Output of a DFT surrogate for materials that may not exist (not calculations):

When Ge1 Ni6 Ti1 (P4/mmm, tetragonal) is calculated with ML-DFT (r2SCAN), the elastic shear modulus is 101 GPa.
We ran ML-DFT (r2SCAN) on Cr3 Hf2 P2 Pd4 W1 (P4/mmm, tetragonal) and found that its elastic shear modulus is 80 GPa.
We ran ML-r2SCAN+rVV10 on La1 Sb3 Te1 Th2 (Cc, monoclinic) and found that its elastic shear modulus is 39.1 GPa.
We ran ML-DFT (r2SCAN) on Ca12TeP7O32 (P1) and found that its elastic shear modulus is 40.3 GPa.